Machine-learning estimates, not calculations

Formula	Space group	System	Functional	Result
m-zirconium(IV) oxide	-	silicon–beryllium defect pair (Si<sub>Zr</sub>–Be<sub>i</sub>)	estimated HSE	association energy (positive = bound) for neutral defects 1.73 eV
monoclinic hafnium(IV) oxide	P2<sub>1</sub>/c	nitrogen–nickel defect pair (N<sub>O</sub>–Ni<sub>i</sub>)	ML-predicted HSE	association energy (positive = bound) for N<sub>O</sub>[0] + Ni<sub>i</sub>[+2] ⇌ (N<sub>O</sub>–Ni<sub>i</sub>)[+2] 1.2 eV